These calculated values have been blurred a little, so none is exact

compound & symmetry & system & functional & remark & result \\
\hline
α-Al2O3 & - & Ca_Al-Hf_Al complex & approximate HSE06 & - & binding energy of the complex formed via Ca_Al(-1) + Hf_Al(+1) → Ca_Al–Hf_Al(0) 0.85 eV \\
4H-SiC & P63mc & C on Si's site next to vanadium (V, which isn't a vacancy) on Si's site & approximate HSE06 hybrid DFT & - & binding energy of the complex for (C$_{Si}$-vanadium$_{Si}$)$^{-}$ formed from C$_{Si}^{0}$ + vanadium$_{Si}^{-}$ (energy cost of separating the pair) -0.03 eV \\
β-Si3N4 & - & B-on-Si substitution directly beside Al occupying one Si site & approximate HSE06 & the host may rearrange around Al_Si–B_Si(+1) & defect-pair binding energy for Al_Si(0) + B_Si(0) + h⁺ → Al_Si–B_Si(+1) 0.73 eV \\
zinc-blende CdTe & F-43m & Ag_Cd-V_Cd pair & approximate HSE06 & Ag_Cd–v_Cd can rearrange into a lower defect & energy gain upon Ag_Cd(-1) + v_Cd(-1) → Ag_Cd–v_Cd(-2) -0.47 eV \\
crystalline InGaZnO4, with Ga and Zn ordered in rows & - & single W atom replacing In with the V_In defect as its nearest neighbour & approximate HSE06 & W_In(+3) may not be converged & complex binding energy for total charge +1 3.35 eV \\
HfO2 & Pca21 & Y-on-Hf substitution immediately neighbouring Y at a site normally held by Hf & approximate HSE06 & - & complex binding energy for total charge -2 -0.06 eV \\
zinc-blende GaAs & - & N on As's site next to Se on As's site & approximate HSE06 & - & binding energy of the complex formed via N_As(0) + Se_As(+1) → N_As–Se_As(+1) -0.12 eV \\
bixbyite Y2O3 & - & Y vacancy next to one F atom in place of a host O atom & approximate HSE06 & the host may rearrange around F_O–v_Y(+1) & binding energy of the +1 complex 0.78 eV \\
β-Ga2O3 & - & nearest-neighbor pair of a vacant O site and Li at a Ga site & approximate HSE06 & - & binding energy for Li_Ga(-1) + v_O(+2) → Li_Ga–v_O(+1) 1.8 eV \\
wurtzite AlN & - & O_N-Si_Al pair & approximate HSE06 & - & complex binding energy for total charge 0 1.85 eV \\
rock-salt MgO & - & one N atom in place of a host O atom paired with a single O vacancy at nearest-neighbour distance & approximate HSE06 & - & binding energy (positive if they attract) (between neutral defects) 2.2 eV \\
zircon, ZrSiO4 & - & Al_Si-La_Zr complex & approximate HSE06 & - & binding energy for all-neutral constituents -0.06 eV \\
alpha-quartz SiO2 & - & substitutional N on the O site and a single As atom replacing Si side by side & approximate HSE06 & - & binding energy (positive if they attract) (As_Si(+1) + N_O(-1) → As_Si–N_O(0)) 2.99 eV \\
silicon & - & Cl_i defect paired with As occupying one Si site at nearest-neighbour distance & approximate HSE06 & - & complex binding energy for total charge +2 -0.6 eV \\
alpha-GaN & - & Mg occupying one Ga site and In substituting for Ga side by side & approximate HSE06 & a level of In_Ga–Mg_Ga(0) may be missing & binding energy (positive if they attract) (In_Ga(0) + Mg_Ga(0) → In_Ga–Mg_Ga(0)) -0.59 eV \\
zinc-blende GaP & - & Si_Ga-V_P complex & approximate HSE06 & Si_Ga–v_P can rearrange into a lower defect; v_P can rearrange into a lower defect & binding energy at E_F = the valence band's top -0.53 eV \\